Estimated by a model fitted to DFT

| compound | space group | system | theory | remark | result |
|---|---|---|---|---|---|
| ferroelectric orthorhombic HfO₂ | - | oxygen–vacancy complex (Oᵢ–V_Hf) | surrogate HSE | shallow levels aren't counted | (4-/6-) thermodynamic transition level above the valence band edge 3.1 eV |
| tungstenite (WS₂) | P6₃/mmc | zinc–titanium complex (Zn_W–Ti_W) | estimated HSE | shallow levels aren't counted | (-/2-) thermodynamic transition level above the valence band edge 0.74 eV |
| diamond-cubic Ge | Fd3̄m | tellurium–sulfur complex (Te_Ge–S_Ge) | ML-HSE | - | binding energy E_b (neutral defects, energy cost of separating the pair) 1.67 eV |
| cubic diamond (C) | - | zinc–tin complex (Zn_C–Sn_C) | ML-estimated HSE | shallow levels aren't counted | (-/2-) thermodynamic transition level below the conduction band edge 0.45 eV |
| CaF₂ | Fm3̄m | vacancy-mediated nickel diffusion on the calcium sublattice, fluorite-type, charge state -2 | estimated r²SCAN | - | migration barrier 1.9 eV |
| AlAs | F4̄3m | Sᵢ diffusion, zinc-blende, charge state +2 | ML-predicted HSE | - | migration barrier 1.32 eV |
| HfZrO₄ | Pc | tungsten–titanium complex (W_Zr–Ti_Hf), alloy in an ordered configuration | ML-estimated HSE | - | binding energy E_b ((Ti_Hf-W_Zr)⁵⁻ formed from Ti_Hf²⁻ + W_Zr³⁻, energy cost of separating the pair) -0.53 eV |
| ZnO | P6₃mc | vacancy-mediated molybdenum diffusion on the zinc sublattice, wurtzite, charge state -1 | ML-predicted r²SCAN | - | migration barrier 1.47 eV |
| MgO | Fm-3m | C on Mg's site next to P on Mg's site | surrogate HSE | - | binding energy E_b (neutral defects, energy cost of separating the pair) 3.49 eV |
| bixbyite In2O3 | Ia-3 | Se on O's site next to interstitial Li | ML-estimated HSE | - | binding energy E_b ((Se_O-Liᵢ)⁺ formed from Se_O⁰ + Liᵢ⁺, energy cost of separating the pair) 0.1 eV |
| β-Ga₂O₃ | - | iron–strontium complex (Feᵢ–Sr_Ga) | ML-HSE | shallow levels aren't counted | (+/0) thermodynamic transition level above the valence band edge 2.58 eV |
| sapphire (Al₂O₃) | - | tin–nitrogen complex (Sn_Al–N_O) | surrogate HSE | - | binding energy E_b ((N_O-Sn_Al)²⁻ formed from N_O⁻ + Sn_Al⁻, energy cost of separating the pair) -0.38 eV |
| 4H-SiC | P6₃mc | nitrogen–molybdenum complex (N_C–Mo_Si) | estimated HSE | shallow levels aren't counted | (+/0) thermodynamic transition level below the conduction band edge 1.13 eV |
| cubic Sc₂O₃ | - | nickel–silicon complex (Niᵢ–Si_Sc) | estimated HSE | - | binding energy E_b ((Si_Sc-Niᵢ)⁺ formed from Si_Sc⁺ + Niᵢ⁰, energy cost of separating the pair) 0.94 eV |
| ZnTe | F4̄3m | vacancy-mediated scandium diffusion on the zinc sublattice, zinc-blende, charge state -1 | ML-estimated r²SCAN | - | migration barrier 1.34 eV |
| rutile TiO₂ | - | lanthanum–iron complex (La_Ti–Fe_Ti) | ML-HSE | - | binding energy E_b ((Fe_Ti-La_Ti)²⁻ formed from Fe_Ti⁻ + La_Ti⁻, energy cost of separating the pair) 0.05 eV |
| zinc-blende CdTe | F4̄3m | tin–phosphorus complex (Sn_Cd–P_Te) | ML-HSE | - | binding energy E_b ((P_Te-Sn_Cd)⁻ formed from P_Te⁻ + Sn_Cd⁰, energy cost of separating the pair) 0.42 eV |
| GaSb | F4̄3m | vacancy-mediated tin diffusion on the gallium sublattice, zinc-blende, charge state -1 | ML-predicted HSE | - | migration barrier 1.7 eV |
| zinc-blende InP | F-43m | C on P's site next to Sr on In's site | ML-estimated HSE | - | binding energy E_b (n-type limit, E_F = E_c, energy cost of separating the pair) -0.21 eV |
| Nb | Im3̄m | vacancy-mediated chromium diffusion on the niobium sublattice, bcc | surrogate r²SCAN | - | migration barrier 1.08 eV |
| Y₃Al₅O₁₂ | Ia3̄d | Taᵢ diffusion, garnet, charge state +5 | ML-predicted HSE | - | migration barrier 1.78 eV |
| cubic Y₂O₃ | - | zirconium–arsenic complex (Zr_Y–As_Y) | ML-estimated HSE | - | binding energy E_b ((As_Y-Zr_Y)³⁺ formed from As_Y²⁺ + Zr_Y⁺, energy cost of separating the pair) 0 eV |
| rhombohedral LaAlO₃ | - | vacancy–beryllium complex (V_La–Be_Al) | ML-HSE | shallow levels aren't counted | (3-/4-) thermodynamic transition level above the valence band edge 1.39 eV |
| ZrO₂ | P4₂/nmc | Ruᵢ diffusion, tetragonal, charge state +2 | estimated r²SCAN | - | migration barrier 2.64 eV |
| wurtzite GaN | - | lanthanum–beryllium complex (La_Ga–Be_Ga) | ML-HSE | shallow levels aren't counted | (+/0) thermodynamic transition level above the valence band edge 0.37 eV |
| HfSiO4 | I41/amd | N on O's site next to interstitial F | ML-estimated HSE | shallow levels aren't counted | (5+/4+) thermodynamic transition level above the valence band edge 0.03 eV |
| wurtzite AlN | - | lithium–chlorine complex (Li_Al–Cl_N) | ML-HSE | shallow levels aren't counted | (2+/+) thermodynamic transition level above the valence band edge 0.28 eV |
| zinc-blende GaAs | F4̄3m | carbon–sulfur complex (Cᵢ–S_As) | estimated HSE | shallow levels aren't counted | (0/-) thermodynamic transition level above the valence band edge 1.17 eV |
| c-Si | - | lithium–arsenic complex (Liᵢ–As_Si) | ML-estimated HSE | - | binding energy E_b ((As_Si-Liᵢ)²⁺ formed from As_Si⁺ + Liᵢ⁺, energy cost of separating the pair) -0.47 eV |
| hexagonal La₂O₃ | P3̄m1 | phosphorus–carbon complex (P_O–C_O) | estimated HSE | shallow levels aren't counted | (5+/3+) thermodynamic transition level above the valence band edge 2.63 eV |
| GaP | F4̄3m | vacancy-mediated silicon diffusion on the gallium sublattice, zinc-blende, charge state -2 | ML-estimated r²SCAN | - | migration barrier 2.49 eV |
| SnO | P4/nmm | As migration by the vacancy mechanism, tetragonal, on O's site, paired with a vacancy of O, charge +1 | ML-r²SCAN | - | migration barrier 1.78 eV |